Surrogate-model predictions for real and hypothetical materials.

BaPtV2O8 [Cmc21]
functional: ML-r2SCAN
effective mass of holes: 3.7 m₀

ordered Sr0.5Ca0.5Te [P4/mmm]
functional: ML-r2SCAN+rVV10
effective mass of holes: 0.60 m₀

Zn2Ta2O7 [C2/c]
functional: ML-r2SCAN
effective mass of holes: 2.79 m₀

La2Sc6Ti2Bi2O19 [Pc]
functional: an ML model of a calculation of effective masses (r2SCAN on HSE06's structure, without spin-orbit coupling)
avg. mh*: 4.9 m₀

As5H5ClCuN2O3 [C2/c]
functional: ML-r2SCAN+rVV10
effective mass of holes: 5.6 m₀

CsHgScCl6 [P312]
functional: ML-r2SCAN+rVV10
effective mass of holes: 9.7 m₀

Ba5Ga2As6 [Pbam]
functional: ML-r2SCAN+rVV10
effective mass of holes: 0.65 m₀

BaCa5Ge2P4 [Pbcn]
functional: ML-r2SCAN
effective mass of holes: 0.96 m₀

Cs2Sr3Br8 [R3]
functional: ML-r2SCAN+rVV10
effective mass of holes: 10.3 m₀

NaLaMgCl6 [P-31c]
functional: ML-r2SCAN+rVV10
effective mass of holes: 4.8 m₀

CaCdH2O2F2 [R3m]
functional: ML-r2SCAN
effective mass of holes: 3.9 m₀

NiNpCl6 [P-3m1]
functional: ML-r2SCAN+U+rVV10
effective mass of holes: 13.6 m₀

Be2In3Si14N23 [Pna21]
functional: ML-r2SCAN
effective mass of holes: 3.20 m₀

Li2Mg2Te3 [Cmcm]
functional: ML-r2SCAN
effective mass of holes: 1.04 m₀

AgB4F13 [P4/mcc]
functional: ML-r2SCAN
effective mass of holes: 30.3 m₀

C6H5BrN2 [P21/c]
functional: ML-r2SCAN+rVV10
effective mass of holes: 5.3 m₀

K6AcNpZn2O10 [P1]
functional: ML-r2SCAN
effective mass of holes: 6.8 m₀

La3BeScS7 [P63]
functional: ML-r2SCAN
effective mass of holes: 0.97 m₀

Ti3SBr4Pd3 [C2/m]
functional: ML-r2SCAN+U+rVV10
effective mass of holes: 2.32 m₀

KCe(CO3)(PO4) [P21]
functional: ML-r2SCAN
effective mass of holes: 8.8 m₀

NaLuBeSe3 [Cmcm]
functional: ML-r2SCAN+rVV10
effective mass of holes: 0.64 m₀

C8H16CuN4O2 [P-1]
functional: ML-r2SCAN+rVV10
effective mass of holes: 17.6 m₀

Si12H15FTa2O4 [P-1]
functional: ML-r2SCAN+rVV10
effective mass of holes: 3.4 m₀

Be2B2O5 [Imm2], carriers: holes
functional: ML-HSE06 with spin-orbit coupling where it matters, averaged at 300 K, over all directions
direction-averaged hole mass from HSE06: 1.53 m₀